According to ML-r2SCAN+rVV10, TlIn2As3 (space group Cc) has a bulk elastic modulus of 56 GPa. According to ML-r2SCAN+rVV10 with HSE06 band edges, the osmium(0001)/monolayer α-In2Se3 (octahedral indium down) junction (remark: this method failed a lab check) has an n-type SBH of -0.21 eV. According to ML-r2SCAN meta-GGA, the (101) surface of Be2ZnCl4 (space group I-42m) has a valence band maximum below the vacuum level of 6.41 eV. At the ML-r2SCAN+rVV10 level, amorphous SiPON (27.1 at.% Si, 10.6 at.% P, 25.5 at.% O and 36.8 at.% N) (remark: a learned potential made the glass) shows a volumetric mass density of 2.86 g/cm^3. At the ML-HSE06 hybrid DFT level, Na6IrC4 (space group P42/nmc) shows an estimated E_gap of 0.00 eV. At the ML-r2SCAN, quasi-harmonic to first order level, Nb3GeC (space group Cmcm) shows a r2SCAN-calculated average linear thermal expansivity at T = 300 K of 6.6 ppm/K. At the ML-HSE06 hybrid DFT level, Na3Hf5Te11 (space group Pnnm) shows an estimated E_gap of 0.00 eV. According to ML-r2SCAN meta-GGA, LaErSc2O6 (space group Pmc21) has a shear modulus of 84 GPa. According to ML-r2SCAN+rVV10 with HSE06 band edges, tetragonal zinc fluoride (110) with a cubic TmIn3(110) overlayer (remark: this method failed a lab check; 4f levels left out) has an n-type SBH of 0.66 eV. According to ML-r2SCAN with HSE06's shift, amorphous silicon zirconium boron oxide (Si0.83Zr0.09B0.08O1.96) (remark: a learned potential made the glass; this method failed a lab check) has an estimated Tauc bandgap E_g of 6.33 eV. According to ML-r2SCAN+rVV10, SrInAlTe4 (space group P4/nbm) has an estimated E_gap of 1.24 eV. At the ML-r2SCAN meta-GGA level, aluminum containing dissolved iodine at 550 kelvin shows a Gibbs free energy of grain boundary segregation of -1.79 eV.